Machine-learning estimates, not calculations

| Compound | Method | Remark | Work of separation [J/m²] |
|---|---|---|---|
| TaNi3 (010) [Pmmn] on CaZn2As2 (0001) [P-3m1] | estimated r²SCAN+rVV10 | this method failed a lab check: work of separation | 2.6 |
| TiRe (111) [Pm-3m] on TiH2 (112) [I4/mmm] | estimated r²SCAN+rVV10 | - | 4.1 |
| Ni3Se2 (10-11) [R32] on BaAg5 (0001) [P6/mmm] | estimated r²SCAN+rVV10 | - | 1.4 |
| C2/c ZnSiO3(110) on Fm-3m MgS(100) | estimated r²SCAN+rVV10 | - | 0.7 |
| Pm-3m RuAl(110) on F-43m YNiSb(110) | estimated r²SCAN+rVV10 | this method failed a lab check: work of separation | 2.8 |
| Cr (110) [Im-3m] on Gd2BiO2 (001) [I4/mmm] | estimated r²SCAN+rVV10 | - | 2.7 |
| Al (100) [Fm-3m] on Ni2B (101) [I4/mcm] | estimated r²SCAN+rVV10 | - | 4 |
| PtSe2 (0001) [P-3m1] on Nb4O5 (201) [P42/nmc] | estimated r²SCAN+rVV10 | - | 1.2 |
| Al (100) [Fm-3m] on SrZrO3 (100) [Pm-3m] | estimated r²SCAN+rVV10 | this method failed a lab check: work of separation | 1.4 |
| ZrB2 (10-11) [P6/mmm] on SrPd5 (0001) [P6/mmm] | estimated r²SCAN+rVV10 | - | 4 |
| Nb2B3 (010) [Cmcm] on Cu2ZnSiS4 (110) [Pmn21] | estimated r²SCAN+rVV10 | this method failed a lab check: work of separation | 2 |
| Pm-3m Ca3SnO(110) on Fm-3m LiI(110) | estimated r²SCAN+rVV10 | - | 0.6 |